Task: estimate the ML-r2SCAN+rVV10 result for a-SiBOxNy (Si:B = 70:30, O:N = 62:38) (remark: a learned potential made the glass).
Answer: energy of formation ΔEf -2.05 eV atom⁻¹

Q: What does ML-r2SCAN+rVV10 give for amorphous 72ZrO₂·28PbO (remark: a learned potential made the glass)?
A: The energy of formation ΔEf is -3.14 eV atom⁻¹.

Q: What does ML-r2SCAN+rVV10 give for a-Hf0.77Te0.23O2 (remark: a learned potential made the glass)?
A: The energy of formation ΔEf is -3.11 eV atom⁻¹.

Task: estimate the ML-r2SCAN+rVV10 result for a-C-H-N-Si (28 at.% H, 18 at.% N and 14 at.% Si, balance C, 2.404 g/cc) (remark: a learned potential made the glass).
Answer: energy of formation ΔEf -0.13 eV atom⁻¹